Wherever a method is named below, the value is a machine-learned estimate of what it would give, not a calculation or measurement. Some random noise has been added.

The ML-predicted HSE result for the pairing energy for neutral defects (> 0 is attractive) of the Re-Cr pair (Re_Si–Cr_i) in zinc-blende SiGe (chemically ordered alloy) is 2.30 eV.
Result for a vacancy with two Mg and two Zn on neighbouring lattice sites in diamond-cubic Ge (Fd-3m), ML-predicted HSE level, total binding energy (energy released on assembling the neutral cluster from isolated neutral defects): about 3.8 eV.
Our ML-predicted r²SCAN estimate of the minimum segregation energy (interface minus semiconductor interior, at the most favourable site) for the Be-on-Si substitution located at the Si (111)/Rh2Sn boundary (remark: an idealized interface) is -1.6 eV.
For Sb substituting for Ge at the Ir/Ge (100) interface (remark: an idealized interface), ML-predicted r²SCAN gives the interfacial segregation energy as about -1.92 eV.
Turning to Hf on Ge's site next to In on Ge's site in zinc-blende SiGe (F-43m, an ordered alloy), the ML-predicted HSE binding energy (positive if they attract) (between neutral defects) amounts to 0.4 eV.
Density functional theory with ML-predicted HSE puts the E$_{bind}$ for neutral pair from neutral constituents (energy released on pairing) for the Be–Mn complex (Be$_\text{Si}$–Mn$_\text{Ge}$) in zinc-blende Si$_{0.5}$Ge$_{0.5}$ (alloy with ordered site occupancy) at about 0.2 eV.
The binding energy of the complex for neutral defects (positive if bound) that ML-predicted HSE assigns to interstitial Ta next to interstitial Ta in diamond-cubic Ge (Fd-3m) is 1.65 eV.
With ML-predicted HSE, the pairing energy (positive if bound) for neutral pair from neutral constituents for a P–Mo defect pair (P$_{\mathrm{Si}}$–Mo$_{\mathrm{i}}$) in 4H-carborundum is about 0.74 eV.
